Machine-learning estimates, not calculations

Formula, Functional, Remark, Interfacial work of separation [J m-2]
P42/mnm MnF2(100)/F-43m ZnSe(110), estimated r2SCAN+rVV10, -, 0.34
P63/mmc Ti(10-11)/R-3m RbLaO2(10-14), estimated r2SCAN+rVV10, this method failed a lab check: work of separation, 1.52